Calculated results with some random noise added

approximate HSE06 predicts that N at an O site in monoclinic HfO2 [P21/c] has a thermodynamic charge transition level (+2/-1) from the valence band of 1.45 eV.